Output of a DFT surrogate for materials that may not exist:

crystal & space group & method & result \\
\hline
monoclinic La8Mg2W & C2/m & ML-DFT (r2SCAN) & intraband plasma frequency 2.09 eV \\
orthorhombic AsRhAl4 & Cmcm & ML-DFT (r2SCAN) & intraband plasma frequency 4.27 eV \\
Zr8Cu3Ag & P4/mmm & ML-DFT (r2SCAN) & intraband plasma frequency 3.25 eV \\
monoclinic Sr8Pt2As & C2/m & ML-DFT (r2SCAN) & intraband plasma frequency 1.85 eV \\
orthorhombic Th3SeS2 & Immm & ML-r2SCAN, from the Fermi surface & mean plasma energy ħω_p 5.29 eV \\
tetragonal Nd5Ir3 & P4/ncc & ML-DFT (r2SCAN) & intraband plasma frequency 1.86 eV \\
ZrScNb3Zn2Co & R-3m & ML-DFT (r2SCAN) & intraband plasma frequency 2.88 eV \\
tetragonal FeCu4GeIrPd4 & P4/mmm & ML-DFT (r2SCAN) & intraband plasma frequency 3.95 eV \\